Estimated by a model fitted to DFT

- bulk 2H-WS2, Li on W's site next to Sc on W's site: ML-predicted HSE06 (remark: shallow levels aren't counted) thermodynamic 0/-1 level above the valence band 0.03 eV
- Hf0.5Zr0.5O2 in hafnia's polar orthorhombic form, with Hf and Zr in alternate (001) planes, one O atom in an interstitial position immediately neighbouring Mn on the Hf sublattice: estimated HSE06 (remark: shallow levels aren't counted) (0/-1) level measured from the valence band maximum 1.88 eV